Rough figures, taken from calculations and perturbed at random

Q: What does approximate r²SCAN give for As migration by the interstitial mechanism in GaP (F-43m) (zinc-blende, charge -1)?
A: The migration barrier (in all three dimensions) is 0.76 eV.

Task: estimate the approximate HSE06 result for Pt hopping between interstitial positions in rhombohedral LiTaO3 (R3c) (q=0).
Answer: migration barrier (along [2 1 1]) 0.57 eV

Task: estimate the approximate HSE06 result for As migration by the interstitial mechanism in In2O3 (Ia-3) (bixbyite, charge +3).
Answer: migration barrier (in all three dimensions) 1.79 eV

Task: estimate the approximate r²SCAN result for Ag hopping between interstitial positions in wurtzite BeO (P63mc) (q=+1) (remark: In r2SCAN a form with the displaced host atom further from the guest, or the host further rearranged, lies up to 0.2 eV below the lowest compact form).
Answer: migration barrier (within the (0 0 1) plane) 0.81 eV